ML-HSE gives the (100) surface of BrO2F [P212121] (from the bulk band edges) an ionization energy of 8.86 eV.
ML-HSE predicts that a (10-10) slab of AlSb (aluminium antimonide) [P63mc] (from the bulk band edges) has an ionization energy of 5.09 eV.
ML-r2SCAN+U predicts that a (1 1 0)-oriented PHfGeO6 surface [P42nm] (from the bulk band edges) has an ionization energy of 6.69 eV.
ML-HSE gives a (1 0 1)-oriented Sr2ZnN2 surface [I4/mmm] (from the bulk band edges) an ionization energy of 2.10 eV.
ML-r²SCAN predicts that the (20-23) surface of Ba3Ca3In4As4P4 [P63/mmc] (from the bulk band edges) has an ionization energy of 3.44 eV.
ML-HSE gives a (2 0 1)-oriented BaRa(CO3)2 surface [P21/m] (from the bulk band edges) an ionization energy of 6.46 eV.
ML-r2SCAN+rVV10 gives a (0 1 0)-oriented CHNaN2 surface [P212121] (from the bulk band edges) an ionization energy of 5.41 eV.
ML-r2SCAN+rVV10 gives a (1 1 1)-oriented C4F4ClCsN2O3 surface [P21/c] (from the bulk band edges) an ionization energy of 7.07 eV.
ML-r²SCAN gives the (103) surface of MgGa2SiN4 [I-42m] (from the bulk band edges) an ionization energy of 5.99 eV.
ML-HSE predicts that the (010) surface of NaCaMn2(HPO4)2(PO4) [C2/c] (from the bulk band edges) has an ionization energy of 6.52 eV.
ML-HSE gives a (1 0 0)-oriented Sr2CS4 surface [Ama2] (from the bulk band edges) an ionization energy of 5.52 eV.
ML-r2SCAN+rVV10 gives a (0 1 0)-oriented Zn3SeS2 surface [Fdd2] (from the bulk band edges) an ionization energy of 6.19 eV.
ML-HSE predicts that a (1 1 1) slab of NbPO5 (niobyl phosphate) [Cc] (from the bulk band edges) has an ionization energy of 9.85 eV.
ML-r2SCAN+rVV10 gives a (11-20)-oriented CoGaS3 surface [P321] (from the bulk band edges) an ionization energy of 6.01 eV.
ML-r2SCAN+U gives a (1 1 0)-oriented KPuO3 surface [Pm-3m] (from the bulk band edges) an ionization energy of 5.78 eV.
ML-HSE predicts that a (1 0 -1)-oriented AlS2 surface [P-1] (from the bulk band edges) has an ionization energy of 6.49 eV.
ML-r2SCAN+U predicts that a (10-17)-oriented MgMnO3 surface [R-3] (from the bulk band edges) has an ionization energy of 7.54 eV.
ML-r²SCAN gives a (0001)-oriented NaAlGe surface [R-3m] (from the bulk band edges) an ionization energy of 2.00 eV.
ML-HSE predicts that the (20-1) surface of As2Te3 [C2/m] (from the bulk band edges) has an ionization energy of 4.96 eV.
ML-HSE predicts that the (100) surface of InVO4 [P21/m] (from the bulk band edges) has an ionization energy of 9.36 eV.
ML-r²SCAN predicts that a (1 1 2)-oriented BaLa2ZnS5 surface [I4/mcm] (from the bulk band edges) has an ionization energy of 5.54 eV.
ML-r²SCAN predicts that a (0 0 1)-oriented Gd3BiO7 surface [P-1] (from the bulk band edges) has an ionization energy of 5.44 eV.
ML-r2SCAN+rVV10 gives a (1 1 0)-oriented Tl4TiO4 surface [Pnma] (from the bulk band edges) an ionization energy of 5.02 eV.
ML-HSE gives a (2 0 -1)-oriented MgC4Li2H4Cl2 surface [C2/m] (from the bulk band edges) an ionization energy of 6.29 eV.
ML-r²SCAN gives a (1 1 1)-oriented GeAs2S5 surface [Pba2] (from the bulk band edges) an ionization energy of 6.11 eV.
ML-r²SCAN gives a (0 1 3)-oriented SrCa6O(PO4)4 surface [P21/m] (from the bulk band edges) an ionization energy of 5.62 eV.
ML-r²SCAN gives a (1 0 0)-oriented K4PtO4 surface [P-1] (from the bulk band edges) an ionization energy of 2.32 eV.
ML-r2SCAN+rVV10 gives a (10-10)-oriented CsCd2AlTe4 surface [P3121] (from the bulk band edges) an ionization energy of 4.79 eV.
ML-r²SCAN gives a (1 1 0)-oriented RbHf2N3 surface [I4/mmm] (from the bulk band edges) an ionization energy of 3.37 eV.
ML-r²SCAN predicts that the (010) surface of KUO3Br [Cmcm] (from the bulk band edges) has an ionization energy of 6.33 eV.
ML-r²SCAN predicts that a (0 0 1) slab of YAsO4 (yttrium orthoarsenate) [I41/a] (from the bulk band edges) has an ionization energy of 7.87 eV.
ML-r2SCAN+rVV10 gives a (1 1 0)-oriented Mg3HgS4 surface [Pmn21] (from the bulk band edges) an ionization energy of 6.63 eV.